Read every value below as a machine-learned estimate of what the stated method would give, not as a calculation or measurement. Some random noise has been added.

Within ML-r2SCAN meta-GGA, the dopant segregation energy for an interstitial carbon atom at the plane of contact between a-Al₂Mg₂O₅ and Si (100) (remark: an idealized interface; a learned potential made the glass) comes to -1.0 eV.
Here the separation energy per unit area (after relaxation, impurity kept on the side that minimizes the energy) for Rh (001) on tetragonal zirconia-structured HfO₂ (001) with 9.4 atoms/nm² of fluorine between them (remark: this method failed a lab check: a work of adhesion's change between two substrates) is given by ML-r²SCAN+rVV10 as 1.98 J m⁻².
With ML-HSE06 hybrid DFT, the E_bind (neutral defects, positive if bound) for Au_i–Cl_i in tetragonal strontium titanium trioxide (I4/mcm, No. 140) is about 1.9 eV.
Modelling interstitial F next to interstitial Zr in zinc-blende ZnSe (F-43m) with ML-HSE06 hybrid DFT, one finds that the pair binding energy (neutral pair from neutral constituents, positive = bound) is 3.0 eV.
If you need the E_b for neutral defects (positive means attraction) for interstitial Fe next to interstitial Li in zinc-blende SiGe (F-43m, an ordered alloy), ML-HSE06 hybrid DFT gives 0.4 eV.
We consider Au in an interstitial position next to Zn at the B position in h-BN (P63/mmc, No. 194), for which the ML-HSE06 hybrid DFT binding energy of the complex (neutral defects, isolated defects minus complex) is about 2.9 eV.
The ML-r2SCAN meta-GGA prediction for the segregation energy (energy change on moving the dopant from inside the semiconductor to its most stable interface site) of a single selenium atom replacing Si at the boundary between Si (111) and a film of Hf₅Ge₃ (remark: an idealized interface) is -2.18 eV.
This section concerns Ti₅Si₃ on Ge (110) with copper at an interstitial site at the interface (remark: an idealized interface), whose dopant segregation energy (best interface site relative to the semiconductor interior, negative if the interface is preferred) in ML-r2SCAN meta-GGA is -2.1 eV.
The ML-r2SCAN meta-GGA value of the solute segregation energy (energy with the dopant at its preferred interface site less that with it in the semiconductor) for the V/Si (110) interface with one zirconium atom in an interstitial position (remark: an idealized interface) is -3.03 eV.
Note on an interface between Fe₃Si (D03) and Si (111) containing the B_Si substitutional defect (remark: an idealized interface): segregation energy per dopant atom with ML-r2SCAN meta-GGA is -0.3 eV.
For a pair made of gallium substituting for cadmium and sulfur substituting for tellurium in cubic CdTe, the binding energy (> 0 is attractive) for neutral pair from neutral constituents expected from ML-HSE06 hybrid DFT is about 0.15 eV.
Turning to Zn on Al's site next to interstitial B in α-Al2O3 (R-3c), the ML-HSE06 hybrid DFT binding energy of the complex (neutral pair from neutral constituents, positive = bound) amounts to about 7.62 eV.
